README: all listed values are machine-learned estimates of what the stated method would give and should not be cited as calculations or measurements. Some random noise has been added.

This section concerns Mg on the Si sublattice at the Si (100) face beneath a layer of TiSb (remark: an idealized interface), whose segregation energy (dopant energy at the best interface site minus that inside the semiconductor) in ML-r²SCAN is -2.4 eV.
What does ML-HSE give for the neutral complex binding energy of 1L MoSe₂ with a vacancy left by a missing Mo atom sitting right next to a single Hf atom replacing Mo? about 1.2 eV.
Based on ML-HSE, the binding energy Eb for neutral defects (> 0 is attractive) for Cd on Si's site next to Ru on Ge's site in zinc-blende SiGe (F-43m, an ordered alloy) is estimated at about 0.2 eV.
We report the ML-r²SCAN minimum segregation energy (interface minus semiconductor interior, at the most favourable site) for the VGe₂ (CrSi2 type)/Si (111) interface with the Pd_i defect (remark: an idealized interface) as -1.60 eV.
Q: What is the ML-r²SCAN segregation energy (negative when the best interface site is more stable than a site inside the semiconductor) for the W interstitial at the interface of Ti₂N on SiGe (100) (remark: an idealized interface)? A: -3.5 eV.
With exchange and correlation described by ML-r²SCAN, the segregation energy (energy change on moving the dopant from inside the semiconductor to its most stable interface site) for the Ge-on-Si substitution at the buried interface of YSb-covered Si (100) (remark: an idealized interface) is -0.6 eV.
Property: trapping energy (energy released when the neutral cluster binds one more neutral interstitial); system: interstitial N held at a vacant site bordered by two S in substitutional positions in Ge; ML-HSE value: 2.5 eV.
In ML-HSE, the binding energy of the complex (positive = bound) for neutral defects associated with the Li–Pt complex (Li(Ge)–Pt(i)) in zinc-blende Si0.5Ge0.5 (compositionally ordered alloy) is 4.48 eV.
Within ML-HSE, the binding energy for neutral defects (isolated defects minus complex) for Re on Si's site next to Re on Si's site in diamond cubic Si (Fd-3m) comes to 1.5 eV.
Evaluating the incremental interstitial binding energy for the complex formed when a single Mo interstitial joins a vacancy with four Bi on neighbouring lattice sites in Ge (germanium) (remark: all defects neutral) with ML-HSE gives 1.05 eV.
For the relaxed interfacial work of separation of the Rh (111)/MnP-type PtSi (011) stack with 1.0e15 atoms/cm² of Al between the layers (remark: not checked against measurements), ML-r²SCAN yields about 2.65 J/m^2.
Note on the nearest-neighbour pair of an added W atom on top of the layer and the P_S substitutional defect in 1L MoS₂: pair dissociation energy (energy needed to split the neutral pair into isolated neutral defects) with ML-HSE is 1.4 eV.
